ML-r2SCAN+rVV10 predicts that 30.7Al2O3-43.1ZrO2-26.1HfO2 glass (mol%) (remark: a learned potential made the glass) has a mass per unit volume of 5.51 g cm⁻³.

ML-r2SCAN+rVV10 predicts that 53.1ZrO2-42.7HfO2-4.2Sc2O3 glass (mol%) (remark: a learned potential made the glass) has a mass per unit volume of 7.06 g cm⁻³.

ML-r2SCAN+rVV10 gives 27.4In2O3-28ZnO-26.8SiO2-17.8SnO2 glass (mol%) (remark: a learned potential made the glass) a mass per unit volume of 5.66 g cm⁻³.

ML-r2SCAN+rVV10 predicts that Sc0.79Ti0.12Si0.09O0.267N0.892 glass (remark: a learned potential made the glass) has a mass per unit volume of 3.81 g cm⁻³.

ML-r2SCAN gives non-crystalline Fe54Ti22B16Bi8 (remark: a learned potential made the glass) a mass per unit volume of 7.15 g cm⁻³.

ML-r2SCAN+rVV10 gives amorphous Zr84Te12Bi4 oxide (remark: a learned potential made the glass) a mass per unit volume of 5.61 g cm⁻³.

ML-r2SCAN+rVV10 predicts that Ge28Se54S11Te7 glass (remark: a learned potential made the glass) has a mass per unit volume of 4.03 g cm⁻³.

ML-r2SCAN+rVV10 gives amorphous In64Al17Ga10Se9 oxide (remark: a learned potential made the glass) a mass per unit volume of 5.99 g cm⁻³.

ML-r2SCAN predicts that non-crystalline Co86Ta7B7 (remark: a learned potential made the glass) has a mass per unit volume of 9.71 g cm⁻³.

ML-r2SCAN predicts that amorphous Co62B22Fe16 (remark: a learned potential made the glass) has a mass per unit volume of 8.12 g cm⁻³.

ML-r2SCAN+rVV10 gives 71.8SiO2-18.6Na2O-9.6B2O3 glass (mol%) (remark: a learned potential made the glass) a mass per unit volume of 2.26 g cm⁻³.

ML-r2SCAN+rVV10 gives 35.1Ta2O5-40.5HfO2-18.9ZrO2-5.4GeO2 glass (mol%) (remark: a learned potential made the glass) a mass per unit volume of 7.76 g cm⁻³.

ML-r2SCAN+rVV10 predicts that amorphous Zn68Zr23Ni9 oxide (remark: a learned potential made the glass) has a mass per unit volume of 5.55 g cm⁻³.

ML-r2SCAN+rVV10 predicts that 78.6B2O3-14.3MgO-7.1HfO2 glass (mol%) (remark: a learned potential made the glass) has a mass per unit volume of 2.30 g cm⁻³.

ML-r2SCAN+rVV10 gives 29In2O3-47.7ZnO-12.9WO3-10.3GeO2 glass (mol%) (remark: a learned potential made the glass) a mass per unit volume of 6.41 g cm⁻³.

ML-r2SCAN+rVV10 predicts that Nb37Ga12Te36S15 glass (remark: a learned potential made the glass) has a mass per unit volume of 5.98 g cm⁻³.

ML-r2SCAN+rVV10 predicts that 64TeO2-36SiO2 glass (mol%) (remark: a learned potential made the glass) has a mass per unit volume of 4.57 g cm⁻³.

ML-r2SCAN+rVV10 predicts that 66.3SiO2-19.4ZnO-8Li2O-6.3B2O3 glass (mol%) (remark: a learned potential made the glass) has a mass per unit volume of 2.64 g cm⁻³.

ML-r2SCAN predicts that non-crystalline Fe83Zr7Pb7Co3 (remark: a learned potential made the glass) has a mass per unit volume of 8.06 g cm⁻³.

ML-r2SCAN+rVV10 predicts that 90B2O3-7La2O3-3Al2O3 glass (mol%) (remark: a learned potential made the glass) has a mass per unit volume of 2.40 g cm⁻³.

ML-r2SCAN+rVV10 predicts that 61.8HfO2-22SiO2-11.5MgO-4.7Al2O3 glass (mol%) (remark: a learned potential made the glass) has a mass per unit volume of 6.97 g cm⁻³.

ML-r2SCAN+rVV10 gives 38.5Al2O3-41.5MgO-15.4Na2O-4.6TiO2 glass (mol%) (remark: a learned potential made the glass) a mass per unit volume of 2.81 g cm⁻³.

ML-r2SCAN+rVV10 gives Al0.64Hf0.36O1.14N0.36 glass (remark: a learned potential made the glass) a mass per unit volume of 6.02 g cm⁻³.

ML-r2SCAN+rVV10 predicts that 39.9Ta2O5-43.4SiO2-16.8TiO2 glass (mol%) (remark: a learned potential made the glass) has a mass per unit volume of 5.53 g cm⁻³.

ML-r2SCAN+rVV10 predicts that As34Ge9Se43S14 glass (remark: a learned potential made the glass) has a mass per unit volume of 4.07 g cm⁻³.

ML-r2SCAN+rVV10 predicts that 76.8SiO2-17.9CaO-5.3B2O3 glass (mol%) (remark: a learned potential made the glass) has a mass per unit volume of 2.39 g cm⁻³.

ML-r2SCAN+rVV10 gives Te23Zn5Se72 glass (remark: a learned potential made the glass) a mass per unit volume of 4.73 g cm⁻³.

ML-r2SCAN predicts that non-crystalline Co68B27Fe5 (remark: a learned potential made the glass) has a mass per unit volume of 8.12 g cm⁻³.

ML-r2SCAN+rVV10 predicts that amorphous Al27Y28Si25Hf20 oxide (remark: a learned potential made the glass) has a mass per unit volume of 4.95 g cm⁻³.

ML-r2SCAN+rVV10 predicts that Ge5Te46Se49 glass (remark: a learned potential made the glass) has a mass per unit volume of 5.05 g cm⁻³.

ML-r2SCAN+rVV10 predicts that amorphous Hf58Si42 oxide (remark: a learned potential made the glass) has a mass per unit volume of 6.25 g cm⁻³.

ML-r2SCAN+rVV10 predicts that Ga46As16Sb6Se32 glass (remark: a learned potential made the glass) has a mass per unit volume of 5.12 g cm⁻³.